Approximate values from a learned model (not simulated directly):

ML-r2SCAN + SOC run on Al2Sr2Si4O13 (C2/c) finished: conduction spin splitting = 0.0 meV
ML-r²SCAN run on YGaB2O6 (Cmcm), absolute temperature 300 K finished: tunnelling percent of conductivity = 5.5
ML-r²SCAN run on LuNbInGa6Au (P3m1) finished: unscreened plasma energy of free electrons = 4.03 eV
ML-r²SCAN run on Ti12Cu8Te40Pd5 (Amm2) finished: permittivity at 633 nm (ε1) = 5.0
ML-r²SCAN run on mercury iridium oxide (Hg2IrO4) (I41/acd) finished: spin polarisation at Fermi level = -51 %
ML-r²SCAN run on ScK3Si2O7 (P63/mmc) finished: electron density of states mass = 0.71 m_e
ML-r²SCAN run on intermetallic Hf2Ga4Cu3Ag (Pmn21) finished: reflectance (450 nm) = 51.0 %
ML-r2SCAN+rVV10 run on CuSn2InS4 (Cm), at 300 K finished: frequency below which heat is carried (50%) = 32.7 cm-1
ML-r²SCAN run on strontium calcium zinc fluoride (SrCaZnF6) (P1) finished: estimated gap slope with log volume = -3.10 eV
ML-r2SCAN with HSE06 band edges run on aluminum praseodymium oxide (Al4Pr6O15) (R3), Pr-on-Al antisite, at the allowed chemical potentials that minimize its formation energy (remark: further charges may be stable) finished: formation energy with Fermi level at valence band top (charge 0) = 2.60 eV
ML-r2SCAN+rVV10 run on C14H14ZnN2O5S2 (C2/c) finished: distance to the next conduction band = 0.01 eV
ML-r2SCAN shifted to the HSE06 gap + SOC run on Si16BC14N (P-42m) finished: direct absorption at 589 nm = 0.0 per μm
ML-r2SCAN shifted to the HSE06 gap run on cesium lanthanum rhenium nitride (Cs2LaReN4) (P21) finished: direct absorption at 589 nm = 0.0 per μm
ML-r²SCAN run on CaAu3Si2 (C2/m) finished: vibrational free energy (1000 K) = -455 meV/atom
ML-r²SCAN run on intermetallic IrGaIn4 (I41/amd) finished: interband ε2 (2 eV) = 18.5
ML-r2SCAN+rVV10 run on Ca3BPS7 (Pnma) finished: distance to the next conduction band = 0.02 eV
ML-r2SCANh, of the electrons alone, at long wavelengths run on Sr21B6N20 (P1) finished: refractive index = 2.12
ML-r²SCAN run on barium gold oxide (BaAu2O4) (Cmmm) finished: distance to the next valence band = 0.356 eV
ML-r2SCAN+rVV10 run on Rb4ZrO4 (P21/c) finished: distance to the next conduction band = 1.03 eV
ML-r2SCAN+rVV10 with HSE06 band edges run on hexagonal MgTe(11-20) covered by B2 HoRh(100) (remark: this method failed a lab check; 4f levels left out) finished: hole barrier = 1.92 eV
ML-r²SCAN run on intermetallic Pt2AuZn5 (I4/mmm) finished: cohesive energy with spin-orbit coupling = 3.02 eV/atom
ML-r²SCAN run on barium calcium zirconium oxide (Ba4CaZr5O15) (Cmmm) finished: widest phonon gap = 104 cm-1
ML-r²SCAN run on AuPt2PdAg3Y2 (I-4m2) finished: interband ε2 (0.75 eV) = 34.4
ML-r²SCAN run on Ca2Mg5Tl3CuGeRh (Imm2) finished: absorption of a small sphere in water (700 to 1350 nm) = 4.79 μm²/μm³